In3Sc (P4/mbm) by ML-r²SCAN -> E_f -0.34 eV atom⁻¹
Ba3AlBi3 (Cmce) by ML-r2SCAN+rVV10 -> E_f -0.98 eV atom⁻¹
Al8GeO14 (Pmc2_1) by ML-r²SCAN -> E_f -3.04 eV atom⁻¹
PaTlIn2SeCl7 (R3) by ML-r2SCAN+rVV10 -> E_f -1.47 eV atom⁻¹